Values estimated by a neural network for possibly hypothetical materials (not calculations):

Calculations on Au1 Cu2 Fe2 Sc4 Zn5 (space group Pmm2) with ML-DFT-r2SCAN yield an absorption cross section per particle volume (C_abs/V) for a small sphere immersed in water, 400 to 700 nm of 18.0 μm²/μm³. With ML-r2SCAN+rVV10, we obtain for Fe14H32SrN10O16 (space group P-1) an atomisation energy per atom of 4.03 eV atom⁻¹. Calculations on In1 N2 Sc4 Sn1 (space group P-6m2) with ML-DFT-r2SCAN yield an interband ε2 averaged over 800–2500 nm of 27.9. With ML-DFT-r2SCAN, we obtain for HfZrPd2 (space group P4/mmm) a DOS at the Fermi level of 0.88 per eV per atom. With ML-DFT-r2SCAN, we obtain for Cr3Mn8Ga (space group P3m1) a B/G ratio of 1.115. With ML-r2SCAN+rVV10 shifted to the HSE06 gap, we obtain for Cl6 K1 Li1 Zr1 (space group P-31c) a lowest photon energy with direct absorption coefficient α_dir ≥ 10 μm⁻¹ of 5.15 eV. Calculations on Pd1 Pt3 Sr2 W4 (space group Cm) with ML-DFT-r2SCAN yield an elastic stiffness constant C11 of 240 GPa. Calculations on Cu2 In2 Re1 Se3 (space group C2) (temperature: 300 K) with ML-DFT-r2SCAN yield a heat-capacity-weighted mean anharmonic linewidth relative to frequency (%) of 4.07. Calculations on Cu2 Mg1 O4 (space group Imma) with ML-DFT-r2SCAN yield a mean-field ordering temperature of 117 K. Calculations on Fe3Cu4As4O2 (space group P3221) with ML-DFT-r2SCAN yield an unscreened intraband plasma energy of 1.89 eV. Calculations on B6 Bi1 (space group R-3m) with ML-r2SCAN + spin-orbit coupling yield a valence-band spin-splitting coefficient α of 0.0000 eV Å. With ML-r2SCAN+rVV10, we obtain for Bi1 N2 Sb2 Ti7 (space group I4/mmm) a R at the reflectance dip of 41.8 %. Calculations on As2 Ni1 Zn1 (space group Cmc21) with ML-DFT-r2SCAN yield an ωp,min of 2.36 eV. Calculations on Al5 Bi3 O12 (space group I-4m2) with ML-r2SCAN+rVV10 yield a predicted bandgap volume deformation potential αV of 1.11 eV. Calculations on Ca9 Ge1 O15 Si2 (space group R-3m) with ML-r2SCAN shifted to the HSE06 gap yield a direct absorption coefficient at 589 nm of 0.0 per μm. With ML-DFT-r2SCAN, we obtain for Cu2 Ge1 S2 Se2 Zn1 (space group Fmm2) an energy spacing of the two uppermost valence bands of 0.012 eV.